Formula & Space group & Case & Method & Remark & Result \\
\hline
ZrSiTe/PdS₂ monolayer & - & - & ML-r2SCAN+rVV10 with HSE06 band edges & this method failed a lab check & electron barrier 0.93 eV \\
TlPbTiTaS6 & P21/m & - & ML-r2SCAN & - & hole mass 0.72 m_e \\
LiInMo3O8 & P3m1 & P on O's site & ML-r2SCAN with HSE06 band edges & further charges may be stable & transition level above valence band (+1/0) 0.90 eV \\
F1 P1 Sr1 Zn1 & P4/nmm & lanthanum substitutional on strontium, growth conditions most conducive to defect formation & ML-r2SCAN with HSE06 band edges & further charges may be stable & formation energy with Fermi level in mid gap -0.15 eV \\